Approximate values from a learned model for real and hypothetical materials (not calculations).

ML-r2SCAN+D3 run on non-crystalline As0.45Sb0.15Se0.4 (remark: a learned potential made the glass) finished: energy of formation = 0.0 eV/atom
ML-r²SCAN run on non-crystalline La0.45Si0.37Al0.18O1.685 (remark: a learned potential made the glass) finished: energy of formation = -3.4 eV/atom
ML-r2SCAN+D3 run on non-crystalline Sb0.11Se0.89 (remark: a learned potential made the glass) finished: energy of formation = 0.0 eV/atom
ML-r²SCAN run on amorphous La46Mg30S19Ti5 oxide (remark: a learned potential made the glass) finished: energy of formation = -3.2 eV/atom
ML-r²SCAN run on amorphous Y52Si48 oxide (remark: a learned potential made the glass) finished: energy of formation = -3.4 eV/atom
ML-r2SCAN+D3 run on non-crystalline Ga0.19Te0.5Se0.31 (remark: a learned potential made the glass) finished: energy of formation = -0.2 eV/atom
ML-r2SCAN+D3 run on non-crystalline Ga0.19Si0.39Te0.24S0.18 (remark: a learned potential made the glass) finished: energy of formation = -0.2 eV/atom
ML-r²SCAN run on non-crystalline SiTaOxNy (Si:Ta = 73:27, O:N = 60:40) (remark: a learned potential made the glass) finished: energy of formation = -2.1 eV/atom
ML-r²SCAN run on non-crystalline Si0.38Sc0.32Ta0.3O1.99 (remark: a learned potential made the glass) finished: energy of formation = -3.1 eV/atom
ML-r2SCAN+D3 run on non-crystalline Ge0.19Si0.1Sb0.19Se0.52 (remark: a learned potential made the glass) finished: energy of formation = -0.2 eV/atom
ML-r2SCAN+D3 run on non-crystalline As0.17Sb0.07Te0.3Se0.46 (remark: a learned potential made the glass) finished: energy of formation = 0.0 eV/atom
ML-r2SCAN+D3 run on non-crystalline Ge0.12As0.32Se0.5S0.06 (remark: a learned potential made the glass) finished: energy of formation = -0.1 eV/atom